Surrogate-model predictions

ML-estimated r2SCAN+rVV10 gives Ag(110) deposited on ZrGe₂(021) a separation work of 1.82 J/m2.